Crystal & Functional & Remark & Young's modulus [GPa] \\
\hline
aluminum sodium gallium silicon oxide glass (Al$_{0.34}$Na$_{0.3}$Ga$_{0.2}$Si$_{0.16}$O$_{1.28}$) & ML-r2SCAN+rVV10 & a learned potential made the glass & 74 \\